# Neural-network predictions for real and hypothetical materials (not calculations)

Compound, Symmetry, System, Theory, Remark, Result
MgCr2Pd8, C2/m, -, ML-r2SCAN, -, ωp 2.37 eV
Rb3BiO4, R3c, rubidium vacancy (V_Rb), ML-r2SCAN with HSE06 band edges, further charges may be stable, ε(0/1−) − Ev 1.47 eV
Mg18TiVGa6Cu3, C2/m, -, ML-r2SCAN, -, shear modulus G 33.1 GPa
YSc3CrC4 (011) surface, P-1, -, ML-r2SCAN, -, E_vac − EF 2.81 eV
Ba2SrAs2 (100) surface, P21/c, -, ML-r2SCAN, -, E_surf 0.50 J m⁻²
SrLaCaTaO6, Pc, Ru on Ca's site, ML-HSE06, further charges may be stable, ε(0/1−) − Ev 4.61 eV
CaSr3O4, P-62c, "neutral oxygen vacancy (V_O), O-rich growth conditions", ML-r2SCAN, -, defect formation energy 6.76 eV
PdMg3V2(SiO4)6, P1, -, ML-r2SCAN+U, -, shear modulus G 38.7 GPa
V3Mn3B4 (122) surface, Amm2, -, ML-r2SCAN, -, meta-GGA (r2SCAN) adsorption energy for *N -1.98 eV
a-SiO2/a-HfO2 (oxide layer: 50% In + 50% Lu), -, -, ML-r2SCAN, a learned potential made the glass; this method failed a lab check; the HfO2 is largely crystalline, Vth shift -0.171 V
amorphous SiO2/crystalline CuAlN2 interface, -, -, ML-r2SCAN, a learned potential made the glass; this method failed a lab check, metal gate effective work function 4.07 eV
Au(111) on Li2O(110) (antifluorite structure), -, -, ML-r2SCAN+rVV10 with HSE06 band edges, -, n-type Schottky barrier 4.33 eV
dipotassium imidodisulfonate, C2/c, -, ML-r2SCANh, without LO-TO splitting, highest phonon wavenumber at q = 0 (without LO–TO splitting) 3025 cm^-1
NaB2C5As, Amm2, -, ML-r2SCAN, -, formation energy per atom -0.19 eV/atom
Li2AgI3, Cmc21, -, ML-r2SCAN+rVV10, -, estimated Eg 3.66 eV
Sr2AuSi, P21/m, -, ML-r2SCAN, -, ωp 2.52 eV